Surrogate-model predictions

CoGa(110)/Mo3Si(110) stack
functional: surrogate r2SCAN+rVV10
ideal work of separation: 4.4 J m-2

P-3m1 Nd2O3(01-11) on P-3m1 MgAl2C2(0001)
functional: surrogate r2SCAN+rVV10
ideal work of separation: 1.1 J m-2

Ge(111)/Pb3O4(100) stack
functional: surrogate r2SCAN+rVV10
ideal work of separation: 1.5 J m-2

TaRu(110)/Pd2Si(10-10) stack
functional: surrogate r2SCAN+rVV10
ideal work of separation: 4.2 J m-2

P63/mmc La(0001) on Pmc21 InGaN2(010) [wurtzite (10-10)]
functional: surrogate r2SCAN+rVV10
remark: this method failed a lab check: work of separation
ideal work of separation: 3.1 J m-2

ZrNi3(10-10)/Cd(10-10) stack
functional: surrogate r2SCAN+rVV10
ideal work of separation: 2.8 J m-2

Pt2Te3(0001)/SrMg2Sb2(0001) stack
functional: surrogate r2SCAN+rVV10
remark: this method failed a lab check: work of separation
ideal work of separation: 0.5 J m-2

R-3c Ti2O3(01-12) on P21/c LaTaO4(001)
functional: surrogate r2SCAN+rVV10
remark: this method failed a lab check: work of separation
ideal work of separation: 1.4 J m-2

P63/mmc Ti(10-10) on P42/ncm AuI(001)
functional: surrogate r2SCAN+rVV10
remark: this method failed a lab check: work of separation
ideal work of separation: 1.7 J m-2

BaTe(100)/La2O2Se(0001) stack
functional: surrogate r2SCAN+rVV10
ideal work of separation: 0.5 J m-2

P4/mmm FePt(001) on I41/amd HfSiO4(101)
functional: surrogate r2SCAN+rVV10
remark: this method failed a lab check: work of separation
ideal work of separation: 1.7 J m-2

Fm-3m Al(100) on P63/mmc Os(0001)
functional: surrogate r2SCAN+rVV10
ideal work of separation: 4.4 J m-2

Fm-3m Co2FeAl(100) on P4/mmm NbIr(110)
functional: surrogate r2SCAN+rVV10
ideal work of separation: 6.1 J m-2

Pb3O4(100)/Cs2PtCl6(110) stack
functional: surrogate r2SCAN+rVV10
ideal work of separation: 0.3 J m-2

Ni3B(001)/Cu(100) stack
functional: surrogate r2SCAN+rVV10
ideal work of separation: 4 J m-2

P213 CoSi(100) on P4/mmm BaNb7O9(001)
functional: surrogate r2SCAN+rVV10
ideal work of separation: 1.7 J m-2

tetragonal YSi2(001)/Pd13Te3(100) stack
functional: surrogate r2SCAN+rVV10
ideal work of separation: 3.8 J m-2

CoSi(100)/IrO2(100) stack
functional: surrogate r2SCAN+rVV10
ideal work of separation: 2.9 J m-2

CuAu3(110)/LaRh(001) stack
functional: surrogate r2SCAN+rVV10
ideal work of separation: 3 J m-2

Pt2Si(100)/ZrSi2(010) stack
functional: surrogate r2SCAN+rVV10
ideal work of separation: 3.2 J m-2

Im-3m W(110) on P6/mmm MgB2(10-11)
functional: surrogate r2SCAN+rVV10
ideal work of separation: 4.4 J m-2

hexagonal NbN(10-10)/Sn(101) stack
functional: surrogate r2SCAN+rVV10
ideal work of separation: 1.2 J m-2

CuAu(001)/PdAs2(110) stack
functional: surrogate r2SCAN+rVV10
ideal work of separation: 2.5 J m-2

CuPd(110) deposited on fluorite-structured CeO2(111)
functional: surrogate r2SCAN+rVV10
remark: this method failed a lab check: a work of adhesion's change between two substrates
ideal work of separation: 1.4 J m-2

RbHoSe2(10-14)/RbDyO2(10-14) stack
functional: surrogate r2SCAN+rVV10
ideal work of separation: 0.7 J m-2

PrMg(100)/CuInSe2(110) stack
functional: surrogate r2SCAN+rVV10
remark: this method failed a lab check: work of separation
ideal work of separation: 2 J m-2

Fm-3m NdS(100) on Pm-3m CuAu3(111)
functional: surrogate r2SCAN+rVV10
ideal work of separation: 1.7 J m-2

TiW(100) [bcc (100)]/cubic TaN(100) stack
functional: surrogate r2SCAN+rVV10
ideal work of separation: 5.4 J m-2

Fm-3m RbBr(100) on Pnma SrH2(100)
functional: surrogate r2SCAN+rVV10
ideal work of separation: 0.2 J m-2

La2GeI2(0001)/As2S3(010) stack
functional: surrogate r2SCAN+rVV10
ideal work of separation: 0.2 J m-2

Ca(111)/YMg(110) stack
functional: surrogate r2SCAN+rVV10
ideal work of separation: 1.3 J m-2

I4/mcm CoSn2(100) on P21/m V2O5(001)
functional: surrogate r2SCAN+rVV10
remark: this method failed a lab check: work of separation
ideal work of separation: 0.9 J m-2